## Rb<sub>5</sub>NdO<sub>4</sub> (#59), zirconium substituting for neodymium
ML-HSE06 results
remark: further charges may be stable; 4f levels left out
transition level above valence band (+1/0): 3.1 eV

## amorphous 62.6Bi<sub>2</sub>O<sub>3</sub>–29.3ZrO<sub>2</sub>–8.1SnO<sub>2</sub> (mol%)
ML-r2SCAN+rVV10 results
remark: a learned potential made the glass
Young's modulus: 53 GPa

## Al<sub>2</sub>CoAg<sub>9</sub>F<sub>18</sub> (#148)
ML-r2SCAN results
remark: without LO-TO splitting
top optical phonon: 620 cm-1

## amorphous 79.4ZnO–5.8In<sub>2</sub>O<sub>3</sub>–9.5WO<sub>3</sub>–5.3SiO<sub>2</sub> (mol%)
ML-r2SCAN+rVV10 results
remark: a learned potential made the glass
Young's modulus: 88 GPa

## Ba3ReN4H (I4/mcm), Na on Ba's site
an ML model of the study of a defect (r2SCAN, against HSE06's band edges, with one trapped carrier's self-interaction removed) results
remark: further charges may be stable
defect's formation energy in mid-gap, under the growth that favours it: 1.0 eV

## LaAl<sub>0.75</sub>Sc<sub>0.25</sub>O<sub>3</sub>/AgNbO<sub>3</sub> interface (substrate: YAlO<sub>3</sub>(001))
an ML model of a dielectric-dependent hybrid + spin-orbit coupling results
remark: this method failed a lab check
hole barrier from the first layer into the second: -1.0 eV

## In9Sn2Bi (P4/mmm), (110) surface
ML-r2SCAN results
work function: 4.0 eV

## Pd (palladium) (#194), Ge as a dilute alloying solute
ML-r2SCAN results
heat of solution from its element: -1.4 eV